Surrogate-model predictions

surrogate DFT-HSE06 predicts that Bi on C's site next to interstitial C in 4H-SiC in P63mc has a pair binding energy for neutral pair from neutral constituents (energy cost of separating the pair) of 1.44 eV.

estimated DFT-r2SCAN gives diffusion of interstitial Be in fluorite-type calcium fluoride (doubly positive) a migration barrier of 0.95 eV.